| compound | symmetry | case | functional | ionization potential (IP) [eV] |
|---|---|---|---|---|
| O4 Y2 Zn1 | No. 64 | (010) surface, from the bulk band edges | ML-DFT-r2SCAN | 5.5 |
| Bi1 Ge1 Rb1 S6 Ti1 | No. 5 | (100) surface, from the bulk band edges | ML-r²SCAN+rVV10 | 5.8 |
| magnesium hexafluorogermanate (MgGeF6) | No. 148 | (01-12) surface, from the bulk band edges | ML-DFT-HSE06 | 12.1 |
| Ca3 O16 Rb2 Se4 | No. 14 | (100) surface, from the bulk band edges | ML-DFT-HSE06 | 8.4 |
| Ca2 O20 Sr3 W5 | No. 2 | (011) surface, from the bulk band edges | ML-DFT-HSE06 | 7.8 |
| In2 Na3 O12 V3 | No. 160 | (01-12) surface, from the bulk band edges | ML-DFT-HSE06 | 8.1 |
| Cu1 Ga1 Mo1 O5 | No. 14 | (010) surface, from the bulk band edges | ML-DFT-HSE06 | 6.7 |
| Hf2 O6 Pd1 | No. 15 | (11-1) surface, from the bulk band edges | ML-DFT-r2SCAN | 6.9 |
| Cu2 O4 Si1 | No. 70 | (010) surface, from the bulk band edges | ML-DFT-HSE06 | 8.4 |
| Mn2 Te4 Ti1 | No. 62 | (100) surface, from the bulk band edges | ML-r²SCAN+U | 5.3 |
| In2 O5 Zn2 | No. 11 | (001) surface, from the bulk band edges | ML-DFT-HSE06 | 7.4 |
| Ba1 K1 Np1 O4 | No. 107 | (211) surface, from the bulk band edges | ML-DFT-r2SCAN | 3.1 |
| PtZn3S(PS4)2 | I213 | (110) surface, from the bulk band edges | ML-DFT-r2SCAN | 6.4 |
| Bi6 O13 Zn4 | No. 217 | (110) surface, from the bulk band edges | ML-DFT-HSE06 | 6.4 |
| iridium diphosphide (IrP2) | No. 15 | (001) surface, from the bulk band edges | ML-DFT-r2SCAN | 5.3 |
| Sb2Se2S | R-3m | (10-17) surface, from the bulk band edges | ML-r²SCAN+rVV10 | 4.7 |
| MnCd2Ru2PbO9 | P-1 | (001) surface, from the bulk band edges | ML-DFT-HSE06 | 5.2 |
| NaLiBe2F6 | C2/c | (100) surface, from the bulk band edges | ML-DFT-HSE06 | 10.5 |
| K3Li5Tl2F10 | C2/c | (010) surface, from the bulk band edges | ML-DFT-r2SCAN | 5.5 |
| Be1 Pb26 S27 | No. 139 | (110) surface, from the bulk band edges | ML-r²SCAN+rVV10 | 4.4 |
| Ge1 N2 Sr1 | No. 14 | (010) surface, from the bulk band edges | ML-DFT-r2SCAN | 3.9 |
| B1 Ba2 H1 N2 | No. 62 | (001) surface, from the bulk band edges | ML-DFT-HSE06 | 4.0 |
| Hg2XeF6 | Cmce | (101) surface, from the bulk band edges | ML-DFT-HSE06 | 8.3 |
| Ca3Mg5MnO9 | P3121 | (10-10) surface, from the bulk band edges | ML-DFT-HSE06 | 4.7 |
| SnSiS4 | I-4 | (102) surface, from the bulk band edges | ML-DFT-HSE06 | 7.3 |
| As3 Bi1 O6 Se4 Te2 Zr2 | No. 14 | (001) surface, from the bulk band edges | ML-r²SCAN+rVV10 | 5.5 |
| B4 O12 Sc3 Tl1 | No. 155 | (11-20) surface, from the bulk band edges | ML-DFT-HSE06 | 8.4 |
| barium hydride (BaH2) | No. 62 | (100) surface, from the bulk band edges | ML-DFT-r2SCAN | 5.1 |
| O4 Sb1 Ti1 | No. 14 | (11-1) surface, from the bulk band edges | ML-r²SCAN+U | 6.1 |
| As1 F1 Mn1 Sr1 | No. 129 | (100) surface, from the bulk band edges | ML-DFT-HSE06 | 3.9 |
| Co1 Li5 O4 | No. 13 | (10-1) surface, from the bulk band edges | ML-DFT-HSE06 | 5.2 |
| Fe3 H12 Lu6 O11 Sr3 | No. 32 | (100) surface, from the bulk band edges | ML-DFT-r2SCAN | 3.9 |